InGaP (In content 68.75%)/AlAsSb (Sb content 62.5%) heterojunction, coherently strained to (110)-oriented InP
functional: ML-HSE06 with spin–orbit coupling
predicted band gap Eg of the first layer: 1.23 eV

Rh5Sn4Ga (P4/mmm)
functional: ML-DFT-r2SCAN
Poisson's coefficient ν: 0.376

Cu2MgSiSeS3 (Cm), Li on Mg's site, in the growth that favours it most
functional: ML-r²SCAN with HSE06 band edges
remark: further charges may be stable
formation energy at the VBM for charge state -1: 0.97 eV

Tl3EuI5 (Pmmn)
functional: ML-r²SCAN+rVV10 shifted to the HSE06 gap
V-number: 16.4

La8Ge3Sb3 (C2)
functional: ML-r²SCAN+rVV10
D(EF): 0.93 per eV per atom

O4CoAg3 (Pmm2)
functional: ML-DFT-r2SCAN
L*: 60.8

Pd3Ga9Mg2 (Im-3)
functional: ML-DFT-r2SCAN
L*: 87.1

BaSe2 (C2/c), Cl on Se's site, in the growth that favours it most
functional: ML-r²SCAN+rVV10 with HSE06 band edges
remark: further charges may be stable
formation energy at the VBM for charge state -1: 1.77 eV

ordered Ba0.5Ca0.5Mg2N2 (P-3m1)
functional: ML-DFT-HSE06
predicted direct band gap: 2.62 eV

CsPdIn (P-62m), (10-10) surface
functional: ML-DFT-r2SCAN
mean of the two principal surface stresses (tension positive): 0.32 N/m

Al3BiIr2W3 (I4/mmm)
functional: ML-DFT-r2SCAN
Young's modulus (Y): 154 GPa

La2Au4InNi3 (P-4m2)
functional: ML-DFT-r2SCAN
solar absorptivity of the opaque material: 38.3 %